Estimated by a model fitted to DFT

When interstitial Fe as a nearest neighbour of substitutional F on the O site in hexagonal La2O3 is calculated with ML-predicted HSE06 (remark: shallow levels aren't counted), the energy of the +4/+3 transition above the valence band top is 1.48 eV. When Se substituting for S immediately neighbouring O at a site normally held by S in bulk 2H-MoS2 is calculated with ML-estimated HSE06, the binding energy for O_S(0) + Se_S(0) → O_S–Se_S(0) is 0.01 eV. We ran ML-estimated HSE06 on the La_Al-Sn_Al pair in α-Al2O3 (R-3c) and found that its binding energy for La_Al(0) + Sn_Al(-1) → La_Al–Sn_Al(-1) is 0.36 eV. We ran estimated r2SCAN on the +1 state of Sc_i in HfZrO4 (ordered ferroelectric) and found that its migration barrier is 2.09 eV. When C replacing a Ga atom next to a Zn_Ga substitution in monoclinic Ga2O3 is calculated with ML-HSE06, the energy released by the reaction C_Ga(+1) + Zn_Ga(-1) → C_Ga–Zn_Ga(0) is 0.74 eV. When the P_Zn-V_Zn pair with charge +1 in zinc-blende ZnSe is calculated with estimated r2SCAN, the migration barrier is 2.3 eV. When Cu substituting for Al next to a Ti_La substitution in rhombohedral LaAlO3 is calculated with surrogate HSE06, the defect-pair binding energy for Cu_Al(0) + Ti_La(+1) → Cu_Al–Ti_La(+1) is 0.53 eV. We ran ML-estimated HSE06 on the Ba_Si-H_i pair in 4H-SiC and found that its binding energy (attraction positive) for Ba_Si(0) + H_i(+1) → Ba_Si–H_i(+1) is 1.81 eV. We ran ML-HSE06 on Bi on Si's site next to interstitial Co in silicon and found that its binding energy of the +2 complex is -0.42 eV. We ran ML-estimated HSE06 on B on Mg's site next to Re on Mg's site in periclase (MgO) and found that its binding energy of the neutral pair is 1.78 eV. We ran ML-HSE06 on the I_O-H_i complex in monoclinic HfO2 and found that its reaction energy gain for I_O(+7) + H_i(+1) → I_O–H_i(+8) is -1.09 eV. We ran ML-predicted HSE06 on a nearest-neighbor pair of yttrium substituting for zirconium and sulfur at an oxygen site in monoclinic ZrO2 (P21/c) and found that its binding energy (positive if they attract) (S_O(+4) + Y_Zr(-1) → S_O–Y_Zr(+3)) is 1.07 eV.